Surrogate-model predictions

cubic ZnSe(110)/chalcopyrite MgGeAs2(100) junction
functional: ML-estimated r²SCAN+rVV10
ideal work of separation: 0.37 J m-2

face-centered cubic Rh(100)/orthorhombic Cr3C2(001) junction
functional: ML-estimated r²SCAN+rVV10
ideal work of separation: 5.86 J m-2

B2 HoHg(111)/hexagonal Pt2B(10-10) junction
functional: ML-estimated r²SCAN+rVV10
ideal work of separation: 3.38 J m-2

cubic TmAu(100)/413 MAX phase AlTi4N3(0001) junction
functional: ML-estimated r²SCAN+rVV10
ideal work of separation: 3.7 J m-2

tetragonal Sn(100)/hexagonal ScAl3C3(0001) junction
functional: ML-estimated r²SCAN+rVV10
remark: this method failed a lab check: work of separation
ideal work of separation: 1.76 J m-2

P4/mmm MnPd(110) on P63/mmc Er(0001)
functional: ML-estimated r²SCAN+rVV10
ideal work of separation: 3.2 J m-2

PuBr3-type DyCl3(010)/tetragonal KN3(112) junction
functional: ML-estimated r²SCAN+rVV10
ideal work of separation: 0.29 J m-2

interface between Sr(111) and YOF(0001) (rhombohedral oxyfluoride structure)
functional: ML-estimated r²SCAN+rVV10
remark: this method failed a lab check: a work of adhesion's change between two substrates
ideal work of separation: 0.53 J m-2

hexagonal ZrB2(10-11)/orthorhombic CaAg(111) junction
functional: ML-estimated r²SCAN+rVV10
ideal work of separation: 1.9 J m-2

stannite-type Cu2CdSnTe4(001)/hexagonal MoTe2(0001) junction
functional: ML-estimated r²SCAN+rVV10
ideal work of separation: 0.3 J m-2

interface between In(101) and Al2SiO5(001) (andalusite structure)
functional: ML-estimated r²SCAN+rVV10
remark: this method failed a lab check: a work of adhesion's change between two substrates
ideal work of separation: 0.78 J m-2

monoclinic Ni3Sn4(100)/orthorhombic CdP2(010) junction
functional: ML-estimated r²SCAN+rVV10
remark: this method failed a lab check: work of separation
ideal work of separation: 1.42 J m-2

bcc Cs(111)/cubic PbF2(111) junction
functional: ML-estimated r²SCAN+rVV10
remark: this method failed a lab check: work of separation
ideal work of separation: 0.45 J m-2

cubic YPd3(111)/tetragonal Bi2O2Se(112) junction
functional: ML-estimated r²SCAN+rVV10
remark: this method failed a lab check: work of separation
ideal work of separation: 1.78 J m-2

tetragonal BaS3(101)/cubic PbTe(111) junction
functional: ML-estimated r²SCAN+rVV10
ideal work of separation: 0.48 J m-2

tetragonal Ni3P(110)/rhombohedral RbNdSe2(10-14) junction
functional: ML-estimated r²SCAN+rVV10
remark: this method failed a lab check: work of separation
ideal work of separation: 0.93 J m-2

I4/mmm VNi3(101) on Pnma Ir2Si(001)
functional: ML-estimated r²SCAN+rVV10
ideal work of separation: 5.62 J m-2

Pnma SnSe(100) on P-3m1 La2O3(01-11)
functional: ML-estimated r²SCAN+rVV10
ideal work of separation: 0.6 J m-2

R-3m RbErO2(0001) on P212121 BaGeO3(001)
functional: ML-estimated r²SCAN+rVV10
ideal work of separation: 0.33 J m-2

P-3m1 CaCd2Sb2(0001) on P-3m1 Ac2O3(0001)
functional: ML-estimated r²SCAN+rVV10
ideal work of separation: 0.78 J m-2

orthorhombic GdAlO3(001)/orthorhombic BaPdS2(010) junction
functional: ML-estimated r²SCAN+rVV10
ideal work of separation: 0.7 J m-2

Im-3m Cs(110) on F-43m HfPdSn(100)
functional: ML-estimated r²SCAN+rVV10
remark: this method failed a lab check: work of separation
ideal work of separation: 0.86 J m-2

hexagonal close-packed Lu(10-11)/TiSi2(021) [Cmcm] junction
functional: ML-estimated r²SCAN+rVV10
ideal work of separation: 3.29 J m-2

P63/m Ti3Se4(10-10) on Pm-3n Nb3Pt(111)
functional: ML-estimated r²SCAN+rVV10
ideal work of separation: 2.35 J m-2

P6422 TaSi2(0001) on Pm-3m ScPd3(111)
functional: ML-estimated r²SCAN+rVV10
ideal work of separation: 3.96 J m-2

cubic NbO(100)/cubic ZrRh3(100) junction
functional: ML-estimated r²SCAN+rVV10
ideal work of separation: 4.94 J m-2

hexagonal NdGa2(0001)/hexagonal TiB2(10-12) junction
functional: ML-estimated r²SCAN+rVV10
ideal work of separation: 3.26 J m-2

P63/mmc Re(10-11) on P4/nmm SnO(001)
functional: ML-estimated r²SCAN+rVV10
remark: this method failed a lab check: work of separation
ideal work of separation: 1.75 J m-2

t-ZrO2(001)/t-HfO2(001) junction
functional: ML-estimated r²SCAN+rVV10
ideal work of separation: 2.59 J m-2

interface between Ni(111) and NaTaO3(120) (orthorhombic perovskite structure)
functional: ML-estimated r²SCAN+rVV10
remark: this method failed a lab check: a work of adhesion's change between two substrates
ideal work of separation: 1.12 J m-2

hexagonal NbN(10-10)/full-Heusler Co2MnAl(100) junction
functional: ML-estimated r²SCAN+rVV10
ideal work of separation: 4.04 J m-2

R-3m Bi3Se4(0001) on Fm-3m LiBr(110)
functional: ML-estimated r²SCAN+rVV10
remark: this method failed a lab check: work of separation
ideal work of separation: 0.21 J m-2